Estimates, from a fitted model

Columns: ML-estimated static relative permittivity; ML-estimated enthalpy of formation [eV per atom]; ML-estimated Debye temperature [K]
rubidium neodymium mercury selenide RbNdHgSe3, 14.0 -1.4 160
Fe0.2Y0.8NO4, 8.2 -1.7 360
Sr0.5Ba1.5HoNbCe0.018O6.04, 37.8 -3.4 420
silver lanthanum vanadium oxide AgLaV2O7, 13.0 -2.5 310
calcium niobium oxide Ca5Nb4O15, 39.7 -3.2 510
BiNbCu0.007Cr0.0002V0.0058O4.022, 51 -2.2 330
KHo(HfO3)2, 27.6 -3.6 470
strontium titanium cobalt oxide Sr2Ti2CoO7, 24.8 -3.0 440